Compound  Space group  Case  Theory  Remark  Result
two-layer PdCl2O6 slab  -  -  ML-r2SCAN+rVV10  this method failed a lab check  separation energy per unit area 0.300 J m⁻²
YSn3 on top of diamond (001)  -  -  ML-r2SCAN meta-GGA  -  interfacial energy γ 3.84 J m⁻²
HgSiSe3  Pnma  -  ML-r2SCAN meta-GGA  -  CBM effective mass 0.39 m_e
trigonal PdSi3  P-3m1  -  ML-r2SCAN meta-GGA  -  formation energy -0.08 eV atom⁻¹
tetragonal AuGa2Pt3  P4/mmm  -  ML-r2SCAN meta-GGA  -  shear modulus of elasticity 44.4 GPa
orthorhombic As4Ca2Ir4Ru3Te5  Pbcm  substitutional sulfur impurity at the arsenic site (S_As)  ML-r2SCAN with HSE06 band edges  further charges may be stable  ε(0/−1) − Ev 0.69 eV
Ag3Sn (100) [Pmmn] on InSe (0001) [R3m]  -  -  ML-r2SCAN+rVV10 with HSE06 band edges  this method failed a lab check  n-SBH -0.22 eV
monoclinic C7Co14GaMn16Si15  C2/m  -  ML-r2SCAN meta-GGA  -  Drude plasma frequency 1.57 eV